Estimates, from a fitted model

# ML-estimated thermal conductivity [W/(m K)]; ML-estimated θ_D [K]; ML-estimated bulk modulus B [gigapascals]; ML-estimated melting point [kelvins]
LaOScTe 3.96 250 77 1900
ScBS₃ 5.4 380 59 1300
Sc₆Ti₃Co₃Si₁₃ 13.8 560 130 1800
Sr0.9Ba0.1SnO3 3.52 510 170 2100
Ni₀.₉₆Sb₀.₀₄ 66 430 180 1600
HfSe₅ [Cmcm] 4.61 160 28 990
SnBeP₂ [I4̄2d] 19.2 440 80 1400
AgSeN 0.78 150 28 570
Ga₀.₃₂In₀.₆₈As 8.3 260 63 1200
Al2CrSb2 3.53 260 63 1200
Tb₂Te₃ [P3̄m1] 1.21 200 50 1800
AsBr5C2N2F6 1.00 140 9 300
Li0.55Ag0.45InSe2 1.29 200 39 1100
Ga₁.₉₈Fe₀.₀₂O₃ 12.2 560 190 2000
Tl₀.₀₁Bi₁.₈As₀.₂O₃ 0.97 230 60 1100
Ca₁.₀₀₈Mg₀.₈₈₅₆V₀.₀₉₈₄Fe₀.₀₀₅Mn₀.₀₀₃C₂O₆ 5.6 570 100 1300
Sr3ScIr1.6Te0.4O8.5 2.05 360 160 1900
Gd₀.₉₉Sc₀.₀₁VTe₄ [I4₁/amd] 1.71 170 38 1300
TaNiAs 4.43 320 190 1700
Na₃Tl₂F₅ 1.20 240 35 780
NaLaZr₂O₆ 2.40 510 140 2400
Mg3H3N2 7.8 600 56 1100
KY0.9Sc0.1Te2O8 2.68 360 80 1500
SbS 1.44 200 27 870